Machine-learning estimates for possibly hypothetical materials

BaSr2Ca3Mo4N12 (space group P2_1/c), (010) surface plane
functional: ML-r²SCAN
γ_surf: 0.9 J m-2

Y6BiP2S3 (space group C2/m), (001) surface plane
functional: ML-r²SCAN
γ_surf: 1.1 J m-2

Tl2Sr(ZrO3)2 (space group R-3m), (01-18) surface plane
functional: ML-r²SCAN
γ_surf: 0.6 J m-2

PrInBr (space group P-3m1), (0001) surface
functional: ML-r2SCAN+rVV10
γ_surf: 0.1 J m-2